These calculated values have been blurred a little, so none is exact

monoclinic ZrO2 in P21/c, tantalum substitutional on zirconium adjacent to a scandium substitutional on zirconium (Ta(Zr)–Sc(Zr))
functional: approximate HSE06
binding energy (positive if they attract) (Fermi level at mid-gap): 0.31 eV

monoclinic InGaZnO4 in P2/m, magnesium substitutional on zinc adjacent to a lithium substitutional on zinc (Mg(Zn)–Li(Zn)), long-range-ordered alloy
functional: approximate HSE06
binding energy (positive if they attract) (Li_Zn(-1) + Mg_Zn(0) → Li_Zn–Mg_Zn(-1)): 0.03 eV

diamond cubic Si, interstitial copper adjacent to aluminum on a lattice site (Cu(i)–Al(Si))
functional: approximate HSE06
binding energy (positive if they attract) (between neutral defects): 1.86 eV

monoclinic HfO2 in P21/c, lanthanum substitutional on hafnium adjacent to an indium substitutional on hafnium (La(Hf)–In(Hf))
functional: approximate HSE06
binding energy (positive if they attract) (In_Hf(-1) + La_Hf(-1) → In_Hf–La_Hf(-2)): 0.05 eV

zircon-type ZrSiO4, nitrogen substitutional on oxygen adjacent to a fluorine substitutional on oxygen (N(O)–F(O))
functional: approximate HSE06
binding energy (positive if they attract) (between neutral defects): 3.44 eV

monoclinic HfZrO4 in Pc, scandium substitutional on hafnium adjacent to a gallium substitutional on hafnium (Sc(Hf)–Ga(Hf)), long-range-ordered alloy
functional: approximate HSE06
remark: the host may rearrange around Ga_Hf–Sc_Hf(+1); a lower state of Ga_Hf–Sc_Hf(+1) may be missing; the host may rearrange around Ga_Hf(+1); the host may rearrange around Sc_Hf(+1)
binding energy (positive if they attract) (Fermi level at the host's own trapped hole's level): 1.07 eV

wurtzite AlN in P63mc, sulfur substitutional on nitrogen adjacent to a germanium substitutional on aluminum (S(N)–Ge(Al))
functional: approximate HSE06
binding energy (positive if they attract) (Fermi level at the valence band's top): -0.69 eV

α-quartz SiO2 in P3221, vacant oxygen site adjacent to a hafnium substitutional on silicon (Va(O)–Hf(Si))
functional: approximate HSE06
binding energy (positive if they attract) (Fermi level at the conduction band's bottom): 0.56 eV

monoclinic Ga2O3, tin substitutional on gallium adjacent to a chlorine substitutional on oxygen (Sn(Ga)–Cl(O))
functional: approximate HSE06
binding energy (positive if they attract) (Fermi level at the host's own trapped hole's level): -0.88 eV

cubic GaAs, interstitial hydrogen adjacent to an indium substitutional on gallium (H(i)–In(Ga))
functional: approximate HSE06
binding energy (positive if they attract) (Fermi level at the conduction band's bottom): -0.1 eV

alpha-Al2O3 in R-3c, nitrogen substitutional on oxygen adjacent to a hafnium substitutional on aluminum (N(O)–Hf(Al))
functional: approximate HSE06
binding energy (positive if they attract) (between neutral defects): 4.4 eV

HfSiO4 in I41/amd, F on O's site next to Si on Hf's site
functional: approximate HSE06
binding energy (positive if they attract) (between neutral defects): 2.71 eV

4H-SiC in P63mc, Cl on C's site next to interstitial C
functional: approximate HSE06
remark: Cl_C–C_i(0) has rearranged away from the named sites
binding energy (positive if they attract) (between neutral defects): 4.49 eV

sphalerite-type CdTe, indium substitutional on cadmium adjacent to a chlorine substitutional on tellurium (In(Cd)–Cl(Te))
functional: approximate HSE06
binding energy (positive if they attract) (Fermi level at the valence band's top): -0.64 eV

bixbyite In2O3 in Ia-3, Hf on In's site next to Hf on In's site
functional: approximate HSE06
binding energy (positive if they attract) (between neutral defects): -0.39 eV

CuAu-I ordered InGaAs2, vacant gallium site adjacent to a tin substitutional on indium (Va(Ga)–Sn(In)), long-range-ordered alloy
functional: approximate HSE06
remark: Sn_In–v_Ga can rearrange into a lower defect; v_Ga can rearrange into a lower defect
binding energy (positive if they attract) (between neutral defects): 0.66 eV